Surrogate-model predictions for real and hypothetical materials (not simulated directly)

Calculations on CrNi5Zn6 (Immm) with ML-DFT-r2SCAN yield a Drude plasma frequency of 3.78 eV.
Calculations on Hf2ZrNi4As4 (Pm) with ML-DFT-r2SCAN yield a Drude plasma frequency of 1.08 eV.